Compound & Symmetry & Functional & Mean electron mass [m_e] \\
\hline
Tl$_2$NbSeCl$_5$ & #120 & ML-r²SCAN+rVV10 & 1.68 \\
BaMgZnS3 & Cmcm & ML-r2SCAN & 0.46 \\
Be$_8$Hf$_6$Li$_2$N$_{15}$Na$_2$Tl & P$\bar{3}$1m & ML-r2SCAN & 0.72 \\
CaHg3Br6Cl2 & P1 & ML-r²SCAN+rVV10 & 0.50 \\
K$_3$Na(SO$_3$)$_2$ & #147 & ML-r2SCAN & 1.51 \\
CaLa$_2$Te$_4$ & #62 & ML-r2SCAN & 0.57 \\
CaCo(PO4)2 & P-1 & ML-r²SCAN+U & 9.7 \\
Rb$_3$Be$_2$H$_7$ & #139 & ML-r2SCAN & 0.73 \\